crystal & symmetry & system & functional & specific surface energy [J/m²] \\
\hline
triclinic Al2 Cd1 Se1 Te3 & P1 & (001) facet & ML-r²SCAN+rVV10 & 0.56 \\